* cubic Ca4Ta6O19 (calcium tantalum oxide) [No. 197], substitutional Ti on the Ta site, at the allowed chemical potentials that minimize its formation energy: ML-r2SCAN with HSE06 band edges (remark: further charges may be stable) formation energy with Fermi level in mid gap 0.5 eV
* LiGaZrSn2Ta2O13 [P21], interstitial H: an ML model of the study of a defect (r2SCAN, against HSE06's band edges) (remark: further charges may be stable) defect's formation energy in mid-gap, under the growth that favours it -0.2 eV
* hexagonal InTa7O19 (indium tantalum oxide) [No. 188], interstitial Cr: an ML model of the study of a defect (r2SCAN, against HSE06's band edges) (remark: further charges may be stable) defect's formation energy in mid-gap, under the growth that favours it -1.5 eV
* orthorhombic SrCd2SeS2 [No. 36], interstitial H, at the allowed chemical potentials that minimize its formation energy: ML-r2SCAN+rVV10 with HSE06 band edges (remark: further charges may be stable) formation energy with Fermi level in mid gap 1.2 eV
* Ga2GeO5 [Cmcm], Fe on Ga's site, in the growth that favours it most: ML-r2SCAN with HSE06 band edges (remark: further charges may be stable) formation energy with Fermi level in mid gap 0.2 eV
* monoclinic SbSO4 [No. 5], substitutional Cl on the O site, at the allowed chemical potentials that minimize its formation energy: ML-r2SCAN with HSE06 band edges (remark: further charges may be stable) formation energy with Fermi level in mid gap 1.7 eV
* tetragonal Si3C2S2 [No. 137], interstitial Co: an ML model of the study of a defect (r2SCAN+rVV10, against HSE06's band edges) (remark: further charges may be stable) defect's formation energy in mid-gap, under the growth that favours it 2.4 eV
* tetragonal CdSb2 (cadmium antimonide) [No. 98], interstitial Cu: an ML model of the study of a defect (r2SCAN+rVV10, against HSE06's band edges) (remark: further charges may be stable) defect's formation energy in mid-gap, under the growth that favours it 0.3 eV
* rhombohedral ScCr2GeS6 [No. 146], vacant Ge site, at the allowed chemical potentials that minimize its formation energy: ML-r2SCAN with HSE06 band edges (remark: further charges may be stable) formation energy with Fermi level in mid gap 0.7 eV
* trigonal tin dioxide [No. 164], substitutional F on the O site, at the allowed chemical potentials that minimize its formation energy: ML-r2SCAN+rVV10 with HSE06 band edges (remark: further charges may be stable) formation energy with Fermi level in mid gap -0.8 eV
* Cu2ZnSiTe3S [Cm], interstitial Li: an ML model of the study of a defect (r2SCAN+rVV10, against HSE06's band edges) (remark: further charges may be stable) defect's formation energy in mid-gap, under the growth that favours it 1.2 eV
* stannite CuZn2GaS4, vacant S site, at the allowed chemical potentials that minimize its formation energy: ML-r2SCAN with HSE06 band edges (remark: further charges may be stable) formation energy with Fermi level in mid gap 2.2 eV
* orthorhombic calcium thiogallate [No. 70], substitutional Li on the Ca site, at the allowed chemical potentials that minimize its formation energy: ML-r2SCAN with HSE06 band edges (remark: further charges may be stable) formation energy with Fermi level in mid gap 0.2 eV
* Cu3PS4 [Pmn21], Ni on Cu's site: an ML model of the study of a defect (r2SCAN, against HSE06's band edges) (remark: further charges may be stable) defect's formation energy in mid-gap, under the growth that favours it 0.7 eV
* tetragonal NaInSe2 (sodium indium selenide) [No. 122], Na self-interstitial, at the allowed chemical potentials that minimize its formation energy: ML-r2SCAN with HSE06 band edges (remark: further charges may be stable) formation energy with Fermi level in mid gap 0.0 eV
* trigonal molybdenum sulfide selenide [No. 164], S antisite on the Mo site, at the allowed chemical potentials that minimize its formation energy: ML-r2SCAN+rVV10 with HSE06 band edges (remark: further charges may be stable) formation energy with Fermi level in mid gap 3.9 eV
* monoclinic SrGa2As2 (strontium gallium arsenide) [No. 10], interstitial H, at the allowed chemical potentials that minimize its formation energy: ML-r2SCAN with HSE06 band edges (remark: further charges may be stable) formation energy with Fermi level in mid gap 1.4 eV
* tetragonal magnesium germanium nitride [No. 122], interstitial H, at the allowed chemical potentials that minimize its formation energy: ML-r2SCAN with HSE06 band edges (remark: further charges may be stable) formation energy with Fermi level in mid gap 1.3 eV
* cubic lanthanum gallium garnet [No. 230], substitutional Fe on the Ga site: an ML model of the study of a defect (r2SCAN, against HSE06's band edges) (remark: further charges may be stable) defect's formation energy in mid-gap, under the growth that favours it 0.1 eV
* BaCdGe2As4 [I-4], O on As's site, in the growth that favours it most: ML-r2SCAN+rVV10 with HSE06 band edges (remark: further charges may be stable) formation energy with Fermi level in mid gap 1.8 eV
* tetragonal zirconium germanate [No. 88], substitutional Br on the O site, at the allowed chemical potentials that minimize its formation energy: ML-r2SCAN with HSE06 band edges (remark: further charges may be stable) formation energy with Fermi level in mid gap 2.9 eV
* monoclinic Mg3Hg9Se4S8 [No. 5], vacant Se site, at the allowed chemical potentials that minimize its formation energy: ML-r2SCAN+rVV10 with HSE06 band edges (remark: further charges may be stable) formation energy with Fermi level in mid gap 0.7 eV
* cubic Ag3Sn2Ge3P6 [No. 217], vacant Ag site, at the allowed chemical potentials that minimize its formation energy: ML-r2SCAN with HSE06 band edges (remark: further charges may be stable) formation energy with Fermi level in mid gap -0.1 eV
* Sr8Hf3Ge5O24 [Pm-3m], Sr on Hf's site, in the growth that favours it most: ML-r2SCAN with HSE06 band edges (remark: further charges may be stable) formation energy with Fermi level in mid gap 2.5 eV
* monoclinic Hf2TiS6 (hafnium titanium sulfide) [No. 12], substitutional Nb on the Ti site, at the allowed chemical potentials that minimize its formation energy: ML-r2SCAN+rVV10 with HSE06 band edges (remark: further charges may be stable) formation energy with Fermi level in mid gap 0.1 eV
* monoclinic AgZnGaTe3 (silver zinc gallium telluride) [No. 8], substitutional Mn on the Zn site, at the allowed chemical potentials that minimize its formation energy: ML-r2SCAN+rVV10 with HSE06 band edges (remark: further charges may be stable) formation energy with Fermi level in mid gap -0.1 eV
* tetragonal ZnGaTe2 (zinc gallium telluride) [No. 122], vacant Zn site: an ML model of the study of a defect (r2SCAN+rVV10, against HSE06's band edges) (remark: further charges may be stable) defect's formation energy in mid-gap, under the growth that favours it -0.1 eV
* cubic sodium selenide [No. 225], substitutional Cl on the Se site, at the allowed chemical potentials that minimize its formation energy: ML-r2SCAN+rVV10 with HSE06 band edges (remark: further charges may be stable) formation energy with Fermi level in mid gap -0.6 eV
* P3-NaVS2, substitutional Au on the S site, at the allowed chemical potentials that minimize its formation energy: ML-r2SCAN with HSE06 band edges (remark: further charges may be stable) formation energy with Fermi level in mid gap 1.6 eV
* cubic ruthenium monosilicide [No. 198], substitutional P on the Si site: an ML model of the study of a defect (r2SCAN, against HSE06's band edges) (remark: further charges may be stable) defect's formation energy in mid-gap, under the growth that favours it 0.5 eV
* K4Na2TlGaAs4 [P-1], Ba on K's site, in the growth that favours it most: ML-r2SCAN+rVV10 with HSE06 band edges (remark: further charges may be stable) formation energy with Fermi level in mid gap 0.3 eV
* K3BAs2 [C2/c], Fe on K's site, in the growth that favours it most: ML-r2SCAN+rVV10 with HSE06 band edges (remark: further charges may be stable) formation energy with Fermi level in mid gap 3.2 eV